formula, symmetry, case, method, remark, result
AlNi4Ba2B3, "P-4m2, #115", -, ML-r2SCAN, -, localised surface plasmon Q factor (−ε1/ε2) for 633 nm light 0.24
NiVTi, "Amm2, #38", -, ML-r2SCAN, -, C_abs/V of a small sphere in water (400–700 nm) 11.9 μm²/μm³
MgHgSn2As4, I-4, Li on Hg's site, ML-r2SCAN+rVV10 with HSE06 band edges, further charges may be stable, acceptor level (0/−) below Ec 0.42 eV
SiGe (Ge content 12.5%)/SiGe (Ge content 40.625%) heterojunction on Si(001), -, -, ML-HSE06 with spin–orbit coupling, -, predicted band gap of Si0.875Ge0.125 1.03 eV
ZrW2(111)/PtTe2(0001), -, -, ML-r2SCAN+rVV10, -, Φ(ZrW2) − Φ(PtTe2) 0.10 eV
CrAlTeS6, P42nm, -, ML-r2SCAN, -, m_pol (holes) 1.15 m0
CuCrHfSe4, Cm, at 300 K, ML-r2SCAN, -, lattice part of the thermal conductivity along c 2.57 W/(m K)
Pd2FeTb2, "Immm, #71", -, ML-r2SCAN, 4f moments left out, maximum atomic magnetic moment μ_max 3.00 Bohr magnetons
Cu2HfTe3, C2/m, "O on Te's site, in the growth that favours it most", ML-r2SCAN with HSE06 band edges, further charges may be stable, formation energy in the -1 charge state with the Fermi level at the valence band maximum 2.51 eV
Y5Mn6In4S20, P4/mmm, -, ML-r2SCAN+rVV10, -, density ρ 3.97 g cm⁻³
Lu5Si3/O-terminated diamond(100) contact, -, -, ML-r2SCAN with HSE06 band edges, this method failed a lab check, hole barrier height 1.91 eV
NaCuSnGeB13, P213, -, ML-DD-r2SCANH, -, DD-r2SCANH minimum direct gap minus fundamental gap 0.070 eV